Task: estimate the ML-DD-RSH-CAM result for Al on Ta's site in AgGeTaO5 (C2/c) (remark: further charges may be stable).
Answer: E(0/-1) - E_VBM 1.59 eV

Task: estimate the ML-r2SCAN with HSE06 band edges result for iron replacing zinc (Fe_Zn) in cubic ordered Mg₀.₇₅Zn₀.₂₅S (P-43m) (remark: further charges may be stable).
Answer: E(0/-1) - E_VBM 3.91 eV